Machine-learning estimates, not calculations

{"compound": "orthorhombic thorium diselenide (101) on an orthorhombic barium disilicate (100) substrate", "method": "estimated r2SCAN+rVV10", "ideal work of separation [J/m²]": 0.2}
{"compound": "tetragonal platinum manganese (110) on an orthorhombic zirconium monogermanide (001) substrate", "method": "estimated r2SCAN+rVV10", "ideal work of separation [J/m²]": 3.3}
{"compound": "cubic SrTl(100) on a rhombohedral CaMgC2O6(10-14) substrate", "method": "estimated r2SCAN+rVV10", "remark": "this method failed a lab check: work of separation", "ideal work of separation [J/m²]": 0.6}
{"compound": "R-3m SrZrN2(10-14) on P213 RuSi(110)", "method": "estimated r2SCAN+rVV10", "ideal work of separation [J/m²]": 1.9}
{"compound": "cubic chromium(111) on a cubic yttrium dihydride (110) substrate", "method": "estimated r2SCAN+rVV10", "ideal work of separation [J/m²]": 2.2}
{"compound": "I4/mcm Hf2Si(211) on Pnma Nb2C(100)", "method": "estimated r2SCAN+rVV10", "ideal work of separation [J/m²]": 3.7}
{"compound": "hexagonal NdGa2(0001) on a cubic TmTl(100) substrate", "method": "estimated r2SCAN+rVV10", "ideal work of separation [J/m²]": 2.6}
{"compound": "cubic HfRu(100) on a cubic barium stannate (100) substrate", "method": "estimated r2SCAN+rVV10", "remark": "this method failed a lab check: work of separation", "ideal work of separation [J/m²]": 3.8}
{"compound": "hexagonal zirconium diboride (0001) on a cubic TmAu(110) substrate", "method": "estimated r2SCAN+rVV10", "ideal work of separation [J/m²]": 3.6}
{"compound": "orthorhombic titanium monoboride (001) on an orthorhombic copper diselenide (010) substrate", "method": "estimated r2SCAN+rVV10", "ideal work of separation [J/m²]": 3.3}
{"compound": "P21/m TaSe3(001) on Pbcn W2C(010)", "method": "estimated r2SCAN+rVV10", "ideal work of separation [J/m²]": 2.2}
{"compound": "cubic ruthenium disulfide (100) on a rhombohedral calcium cyanamide (11-20) substrate", "method": "estimated r2SCAN+rVV10", "ideal work of separation [J/m²]": 0.7}
{"compound": "cubic ErMg(100) on a tetragonal tantalum borate (110) substrate", "method": "estimated r2SCAN+rVV10", "remark": "this method failed a lab check: work of separation", "ideal work of separation [J/m²]": 2.5}
{"compound": "tungsten(110) [Im-3m] on an orthorhombic scandium monosilicide (010) substrate", "method": "estimated r2SCAN+rVV10", "ideal work of separation [J/m²]": 3.5}
{"compound": "cubic PrHg(111) on a cubic TaIr3(100) substrate", "method": "estimated r2SCAN+rVV10", "ideal work of separation [J/m²]": 3.8}
{"compound": "cubic LaPb3(110) on a tetragonal Nb4O5(100) substrate", "method": "estimated r2SCAN+rVV10", "ideal work of separation [J/m²]": 2.7}
{"compound": "aluminum(111) deposited on cobalt disilicide (110)", "method": "estimated r2SCAN+rVV10", "remark": "this method has passed no lab check, and failed one on pairs that react", "ideal work of separation [J/m²]": 2.6}
{"compound": "orthorhombic yttrium scandate (001) on a cubic sodium chloride (100) substrate", "method": "estimated r2SCAN+rVV10", "ideal work of separation [J/m²]": 0.6}
{"compound": "hexagonal titanium(10-10) on a hexagonal niobium diselenide (0001) substrate", "method": "estimated r2SCAN+rVV10", "ideal work of separation [J/m²]": 2.9}
{"compound": "Pm-3m FeRh(100) on I4/mmm MoSi2(101)", "method": "estimated r2SCAN+rVV10", "ideal work of separation [J/m²]": 4}
{"compound": "tetragonal dimolybdenum nitride (001) on an orthorhombic TcP3(100) substrate", "method": "estimated r2SCAN+rVV10", "remark": "this method failed a lab check: work of separation", "ideal work of separation [J/m²]": 2.7}
{"compound": "cobalt aluminide (110) deposited on zinc gallate (001)", "method": "estimated r2SCAN+rVV10", "remark": "this method failed a lab check: a work of adhesion's change between two substrates", "ideal work of separation [J/m²]": 1.4}
{"compound": "cubic TbNiSb(110) on a cubic boron phosphide (110) substrate", "method": "estimated r2SCAN+rVV10", "ideal work of separation [J/m²]": 2.1}
{"compound": "P63/mmc Ti(0001) on R-3c InF3(01-12)", "method": "estimated r2SCAN+rVV10", "remark": "this method failed a lab check: work of separation", "ideal work of separation [J/m²]": 4.4}